Rough figures, taken from calculations and perturbed at random

Task: estimate the approximate HSE06 result for S on Si's site next to Te on Si's site in diamond cubic Si in Fd-3m.
Answer: reaction energy gain for S_Si(0) + Te_Si(0) → S_Si–Te_Si(0) 1.65 eV